ML-DFT (r2SCAN) gives MnCoCl2F2 [P-1, no. 2] a predicted dE_g/d ln V of 1.25 eV.
ML-DFT (r2SCAN) gives Zn2CaHf2O7 [I4/mcm, no. 140] a predicted dE_g/d ln V of -3.17 eV.
ML-r2SCAN+rVV10 predicts that Tl2HgSnTe4 [I-42m, no. 121] has a predicted dE_g/d ln V of 4.82 eV.
ML-r2SCAN+rVV10 predicts that Fr5Sr4Si2P7 [Pmc21, no. 26] has a predicted dE_g/d ln V of -1.07 eV.
ML-r2SCAN+rVV10 gives Sr15La3Sc2Sb15 [R-3, no. 148] a predicted dE_g/d ln V of 2.06 eV.
ML-r2SCAN+rVV10 predicts that ordered Ba0.8Ca0.2Te [R-3m, no. 166] has a predicted dE_g/d ln V of 2.29 eV.
ML-DFT (r2SCAN) gives Sr3B2Se3SO11 [R-3, no. 148] a predicted dE_g/d ln V of 0.64 eV.
ML-DFT (r2SCAN) gives Gd(HCO2)3 [R3m, no. 160] a predicted dE_g/d ln V of 0.26 eV.
ML-DFT (r2SCAN) gives Hf2Pd2AlAs [I-42d, no. 122] a predicted dE_g/d ln V of -1.07 eV.
ML-DFT (r2SCAN) predicts that K5Zn2AsH10 [P31m] has a predicted dE_g/d ln V of -1.04 eV.
ML-r2SCAN+U gives Ca2NiF6 [P-3] a predicted dE_g/d ln V of -1.02 eV.
ML-r2SCAN+U gives K2GeF4 [I4/mmm, no. 139] a predicted dE_g/d ln V of 3.62 eV.
ML-r2SCAN+rVV10 predicts that Mn3W6Se8S6O4 [Cc] has a predicted dE_g/d ln V of 0.55 eV.
ML-r2SCAN+U predicts that ScZrSbO6 [P42nm, no. 102] has a predicted dE_g/d ln V of -4.49 eV.
ML-r2SCAN+rVV10 gives C6Se4HgGa4S2 [C2/c, no. 15] a predicted dE_g/d ln V of 0.71 eV.
ML-r2SCAN+rVV10 gives Mg7Sc9Ga7Te23Se8 [Pmm2, no. 25] a predicted dE_g/d ln V of 0.98 eV.
ML-r2SCAN+U predicts that LiMn2In2F10 [C2, no. 5] has a predicted dE_g/d ln V of 0.46 eV.
ML-DFT (r2SCAN) gives Ca7Ti2NbN9 [Cc, no. 9] a predicted dE_g/d ln V of -0.84 eV.
ML-DFT (r2SCAN) gives GdAl7O12 [I212121, no. 24] a predicted dE_g/d ln V of -5.39 eV.
ML-r2SCAN+U gives TlMnSeF7 [Cmcm, no. 63] a predicted dE_g/d ln V of 3.31 eV.
ML-r2SCAN+rVV10 predicts that RbSrVS4 [Pnma, no. 62] has a predicted dE_g/d ln V of 0.95 eV.
ML-r2SCAN+rVV10 predicts that Tl2HgSnS4 [I-42m, no. 121] has a predicted dE_g/d ln V of 4.11 eV.
ML-DFT (r2SCAN) gives LaSc7Ti2Zn2O18 [C222] a predicted dE_g/d ln V of -0.26 eV.
ML-r2SCAN+rVV10 gives yttrium iodide [R-3, no. 148] a predicted dE_g/d ln V of 3.98 eV.
ML-r2SCAN+rVV10 predicts that CaSr2SnS4 [Imma] has a predicted dE_g/d ln V of 4.04 eV.
ML-r2SCAN+rVV10 gives Ge2S4F [P2] a predicted dE_g/d ln V of 1.19 eV.
ML-r2SCAN+U predicts that ZrWO4 [I41/amd, no. 141] has a predicted dE_g/d ln V of -0.22 eV.
ML-r2SCAN+rVV10 gives C12H14RbF6O6P [C2/c, no. 15] a predicted dE_g/d ln V of 0.69 eV.
ML-DFT (r2SCAN) gives Na2TlF4 [Cmce, no. 64] a predicted dE_g/d ln V of 1.31 eV.
ML-r2SCAN+rVV10 gives MgHg3Se4 [P-43m] a predicted dE_g/d ln V of -2.25 eV.
ML-DFT (r2SCAN) gives RbAlSe2 [Fd-3m, no. 227] a predicted dE_g/d ln V of -3.67 eV.
ML-r2SCAN+U predicts that Sm2NiTiO6 [P21/c, no. 14] (remark: 4f levels left out) has a predicted dE_g/d ln V of 1.13 eV.